{"compound": "Ba2Y4As3Se2", "space_group": "P-62m", "method": "ML-r2SCAN+rVV10", "estimated band-gap energy [eV]": 0.00}
{"compound": "Sc9V11Ge4Si12", "space_group": "Pm", "method": "ML-r2SCAN meta-GGA", "modulus of rigidity [GPa]": 95}
{"compound": "interface between Rh (111) and ZnAl2O4 (001)", "method": "ML-r2SCAN+rVV10 with HSE06 band edges", "n-type SBH [eV]": 2.96}
{"compound": "Na2SnS4", "space_group": "Pnma", "system": "S antisite on the Na site, in the growth environment that most promotes this defect", "method": "ML-r2SCAN with HSE06 band edges", "remark": "further charges may be stable", "formation energy ΔE_f with the Fermi level at the center of the bandgap [eV]": 1.16}
{"compound": "VNi4Ir(1 0 -1) surface", "space_group": "C2/m", "method": "ML-r2SCAN meta-GGA", "work function Φ [eV]": 4.68}
{"compound": "CaMgCdAs2(11-21) surface", "space_group": "P3m1", "method": "ML-r2SCAN meta-GGA", "valence band maximum below the vacuum level [eV]": 4.16}
{"compound": "Mg2Ge", "space_group": "Fm-3m", "system": "V on Mg's site", "method": "ML-DD-RSH-CAM", "remark": "further charges may be stable", "(-/0) CTL above the VBM [eV]": 0.56}
{"compound": "film of a-Ga2Sn2O7 on GaN", "method": "ML-r2SCAN with hybrid band edges", "remark": "a learned potential made the glass; this method failed a lab check", "CBO (Ga2Sn2O7 minus GaN) [eV]": -0.77}
{"compound": "BaCa2SiP2H2O11", "space_group": "P21", "method": "ML-r2SCAN meta-GGA", "hole effective mass [m_e]": 11.1}
{"compound": "Mg3Si2Hg2As6", "space_group": "P2_1/m", "system": "Cu interstitial, in the growth environment that most promotes this defect", "method": "ML-r2SCAN with HSE06 band edges", "remark": "further charges may be stable", "formation energy ΔE_f with the Fermi level at the center of the bandgap [eV]": 0.80}
{"compound": "BaMnSi3O9", "space_group": "P-6c2", "system": "neutral O vacancy, O-rich regime", "method": "ML-r2SCAN+U", "E_form [eV]": 3.71}
{"compound": "film of a-Ca2P2O7 on monolayer WSe2", "method": "ML-r2SCAN with hybrid band edges", "remark": "a learned potential made the glass; this method failed a lab check", "CBO (Ca2P2O7 minus WSe2) [eV]": 2.81}